Note: every value here is a machine-learned estimate of the named method's result; none was calculated or measured. Some random noise has been added.

The estimated hybrid DFT (HSE06) data give the interstitial trapping energy for the defect in Si-I made by adding the S interstitial to a single Se2V defect (remark: all defects neutral) as 3.9 eV.
Estimated hybrid DFT (HSE06) complex binding energy (energy released on pairing) for neutral defects for Bi on the As site adjacent to S on the As site (Bi_{As}–S_{As}) in zinc-blende aluminium arsenide: 0.61 eV.
If you need the E_bind (> 0 is attractive) for neutral pair from neutral constituents for a platinum interstitial defect paired with a missing tellurium atom (Pt_i–V_Te) in zinc blende cadmium telluride (F-43m, no. 216), estimated hybrid DFT (HSE06) gives about 2.0 eV.
Modelling a layer of Ru(0001) on a substrate of BaO-terminated cubic perovskite-structured BaZrO3(001) with 6.6 atoms/nm² of F sandwiched between them (remark: not checked against measurements) with estimated DFT (r2SCAN), one finds that the relaxed work of separation is 0.8 J m-2.
The estimated hybrid DFT (HSE06) functional places the E_bind (neutral defects, positive means attraction) for a pair made of arsenic on a lattice site and barium on a lattice site in diamond-cubic germanium at 1.77 eV.
Estimated E_bind (neutral defects, positive if bound) for Ru at an interstitial site complexed with a substitutional Nb atom in diamond cubic Si (Fd-3m) (estimated hybrid DFT (HSE06)): 1.2 eV.
Note that the estimated r2SCAN+rVV10 relaxed separation energy per unit area for the Cu(111)/rock salt-structured LiF(110) junction incorporating an amount of C equivalent to 0.55 ML (remark: this method failed a lab check: a work of adhesion's change between two substrates) is 0.26 J m-2.
Based on estimated DFT (r2SCAN), the interface segregation energy (referenced to the dopant inside the semiconductor, negative if the best interface site attracts it) for the O interstitial sitting between the Zr3Ga2 film and the Si(001) surface (remark: an idealized interface) is estimated at -2.2 eV.
Estimated hybrid DFT (HSE06) predicts the pair binding strength (energy by which the neutral pair lies below its separate neutral constituents) for Mg on the W sublattice immediately neighbouring a single Mo adatom in 1L WSe2 to be 2.6 eV.
For the complex formed when the Li interstitial joins a vacant site bordered by one C in substitutional positions in elemental silicon-I, the attachment energy (one extra neutral interstitial joining a neutral cluster, positive if bound) at the estimated hybrid DFT (HSE06) level of theory is 2.46 eV.
We consider interstitial N located at the Si(110)/Rh2Si (Co2Si type) boundary (remark: an idealized interface), for which the estimated DFT (r2SCAN) interface segregation energy is about -1.5 eV.
